- CaAgScTe3 [P2_1/m], temperature: 300 K: ML-r²SCAN+rVV10 lattice contribution to thermal conductivity in the isotopically pure limit 1.1 W/mK
- amorphous hafnium lanthanum silicon oxide (Hf<sub>0.74</sub>La<sub>0.16</sub>Si<sub>0.1</sub>O<sub>1.92</sub>): ML-r²SCAN+rVV10 (remark: a learned potential made the glass) Young's modulus 125 GPa